{"compound": "CaAl4O7(100) (C2/c) with a Hf5Te4(110) (I4/m) overlayer", "method": "ML-r2SCAN+rVV10 with HSE06 band edges", "remark": "this method failed a lab check", "Schottky barrier height for holes [eV]": 4.59}